Estimated by a model fitted to DFT

[ML-r²SCAN+rVV10] Fm-3m Pd(111) on Im-3m Fe(100): W_sep = 4.05 J/m^2
[ML-r²SCAN+rVV10] hexagonal SrAg₅(0001) covered by cubic Ca(111): W_sep = 1.78 J/m^2
[ML-r²SCAN+rVV10] Fm-3m Ni(110) on P42/nmc ZrO2(100) (remark: this method failed a lab check: work of separation): W_sep = 1.66 J/m^2
[ML-r²SCAN+rVV10] anti-K2NiF4-type Ca₄Bi₂O(001) covered by rhombohedral Ni₃C(101̄4) (remark: this method failed a lab check: work of separation): W_sep = 1.91 J/m^2